A machine-learned model estimated all of the following values to approximate the stated functional; they are not calculations or measurements. Some random noise has been added.

Here the interface segregation energy for an extra O atom between lattice sites at the boundary between Ge(111) and a film of PdSi (MnP type) (remark: an idealized interface) is given by ML-estimated r2SCAN as about -0.88 eV.
For a system consisting of one Pt atom in an interstitial position at the interface of Si(111) with an overlayer of Ir (remark: an idealized interface), the ML-estimated r2SCAN segregation energy (final minus initial energy as the dopant leaves the semiconductor interior for the best interface site) is -2.5 eV.
In the case of substitutional C at the interface that Si(001) forms with amorphous Zr0.7La0.3O1.85 (remark: an idealized interface; a learned potential made the glass), the segregation energy (energy change on moving the dopant from inside the semiconductor to its most stable interface site) from ML-estimated r2SCAN is -1.4 eV.
Note on the Ta5Sb4 (relaxed from COD 2008329)/Ge(111) interface with interstitial Na (remark: an idealized interface): best-site segregation energy with ML-estimated r2SCAN is about -1.81 eV.
System: a single B interstitial at an interface site in the LaSi/SiGe(001) stack (remark: an idealized interface); functional: ML-estimated r2SCAN; bulk-to-interface transfer energy (dopant energy at the best interface site minus that in the semiconductor): about -3.88 eV.
ML-estimated r2SCAN energy of segregation (dopant at the optimal interface site minus dopant in the semiconductor) for substitutional N at the V3Ir (relaxed from COD 1523683)/Si(001) interface (remark: an idealized interface): -1.86 eV.
Within ML-estimated r2SCAN, the bulk-to-interface segregation energy for the N interstitial placed at the CoSi2 (fluorite type)-on-Si(111) interface (remark: an idealized interface) comes to about -1.35 eV.
Note on an extra Ti atom between lattice sites at the buried interface of Hf5Ge3-covered Si(001) (remark: an idealized interface): energy of segregation (dopant at the optimal interface site minus dopant in the semiconductor) with ML-estimated r2SCAN is -2.11 eV.
When the Zn-on-Si substitution at the interface of Si(111) with an overlayer of Y5Ge3 (remark: an idealized interface) is treated with ML-estimated r2SCAN, the segregation energy per atom (most stable interface position minus a position inside the semiconductor) is -2.59 eV.
In this work, the segregation energy (best interface site versus semiconductor bulk, negative values favour pile-up) for an interface between NiGe (MnP type) and Ge(111) containing Zn substituting for Ge (remark: an idealized interface) at the ML-estimated r2SCAN level is -0.6 eV.
The dopant segregation energy obtained with ML-estimated r2SCAN for Zn substituting for Ge placed at the amorphous La2O3-on-Ge(001) interface (remark: an idealized interface; a learned potential made the glass) is about -1.0 eV.
In ML-estimated r2SCAN, the dopant segregation energy associated with Au at an interstitial site at the plane of contact between Ir (fcc) and SiGe(110) (remark: an idealized interface) is -2.6 eV.
Property: segregation energy per dopant atom; system: a single Se atom replacing Si at the interface of Si(001) with an overlayer of Sb (arsenic type) (remark: an idealized interface); ML-estimated r2SCAN value: -1.8 eV.
For the dopant segregation energy (positive if the dopant prefers the semiconductor interior to every interface site) for one N atom in an interstitial position at the interface between W (bcc) and Si(111) (remark: an idealized interface), the ML-estimated r2SCAN value is -1.6 eV.
ML-estimated r2SCAN predicts the segregation energy per atom (most stable interface position minus a position inside the semiconductor) for the As-on-Si substitution at the boundary between SiGe3(001) and a film of amorphous Y0.8Ta0.2O1.7 (remark: an idealized interface; a learned potential made the glass) to be -0.8 eV.
